Output of a DFT surrogate for possibly hypothetical materials

When Y2MnAlSeS2 (Amm2, no. 38) is calculated with ML-r2SCAN, the cohesive energy is 4.95 eV/atom.
When La10Mg3Al11Ga2Co12 (P-4m2, no. 115) is calculated with ML-r2SCAN, the cohesive energy is 4.18 eV/atom.
We ran ML-r2SCAN+rVV10 on chromium thiochloride (I41/a, no. 88) and found that its cohesive energy is 3.97 eV/atom.
We ran ML-r2SCAN on AgCuGe24Si32N6 (P1, no. 1) and found that its cohesive energy is 4.36 eV/atom.
When magnesium gallium sulfide (P-3m1, no. 164) is calculated with ML-r2SCAN+rVV10, the cohesive energy is 3.94 eV/atom.
When Li2Cr3Ag4F20 (P1) is calculated with ML-r2SCAN, the cohesive energy is 3.83 eV/atom.
When Y4Mg3Si2 (P2/m, no. 10) is calculated with ML-r2SCAN, the cohesive energy is 3.87 eV/atom.
We ran ML-r2SCAN on BaIn2Ga3 (Cmcm) and found that its cohesive energy is 2.88 eV/atom.
When Na2CaThZnGaF13 (P-1) is calculated with ML-r2SCAN, the cohesive energy is 4.87 eV/atom.
When Ti3Cu4Ge2 (P-62m) is calculated with ML-r2SCAN, the cohesive energy is 4.54 eV/atom.
We ran ML-r2SCAN on ZnHgSO (P21, no. 4) and found that its cohesive energy is 2.68 eV/atom.
We ran ML-r2SCAN on YbGaSn (P63/mmc, no. 194) and found that its cohesive energy is 3.29 eV/atom.
We ran ML-r2SCAN on Zr2Ti3Ag4 (P21/c) and found that its cohesive energy is 4.13 eV/atom.
When Mg3YGaN4 (P1, no. 1) is calculated with ML-r2SCAN, the cohesive energy is 4.46 eV/atom.
We ran ML-r2SCAN on HfTi4Mn5 (P4/mmm, no. 123) and found that its cohesive energy is 4.22 eV/atom.
When YPaIr (Pnma, no. 62) is calculated with ML-r2SCAN, the cohesive energy is 6.59 eV/atom.
When Au2ScZn2 (Cmmm) is calculated with ML-r2SCAN, the cohesive energy is 3.20 eV/atom.
We ran ML-r2SCAN+rVV10 on Y3RuSb6 (R-3m, no. 166) and found that its cohesive energy is 4.42 eV/atom.
We ran ML-r2SCAN on Na4AgCl5 (Immm, no. 71) and found that its cohesive energy is 3.15 eV/atom.
When BaIrSn5 (P4/mmm, no. 123) is calculated with ML-r2SCAN, the cohesive energy is 3.94 eV/atom.
When olivine-type NaTbGeO4 is calculated with ML-r2SCAN, the cohesive energy is 5.61 eV/atom.
When Sc11Co4Si9 (Cmmm) is calculated with ML-r2SCAN+rVV10, the cohesive energy is 5.31 eV/atom.
We ran ML-r2SCAN on BaNi3Ge2 (P63/mmc, no. 194) and found that its cohesive energy is 4.37 eV/atom.
We ran ML-r2SCAN on LiHC2O2 (P-1) and found that its cohesive energy is 5.22 eV/atom.
When K2PaNpTe4 (P2/m) is calculated with ML-r2SCAN+rVV10, the cohesive energy is 4.21 eV/atom.
We ran ML-r2SCAN+rVV10 on arsenic (Amm2, no. 38) and found that its cohesive energy is 2.97 eV/atom.
When Zr5NiFe4 (P4/mmm, no. 123) is calculated with ML-r2SCAN, the cohesive energy is 5.28 eV/atom.
When MgPd9Al2 (P4/mmm) is calculated with ML-r2SCAN, the cohesive energy is 4.39 eV/atom.
We ran ML-r2SCAN on C2WCo (P-31m) and found that its cohesive energy is 6.76 eV/atom.
We ran ML-r2SCAN+rVV10 on Sc6PtS5 (C2/m, no. 12) and found that its cohesive energy is 5.91 eV/atom.
We ran ML-r2SCAN on NaCu3AlSbO6 (C2/c, no. 15) and found that its cohesive energy is 4.62 eV/atom.
We ran ML-r2SCAN on ZnAu3 (P4/nmm, no. 129) and found that its cohesive energy is 3.04 eV/atom.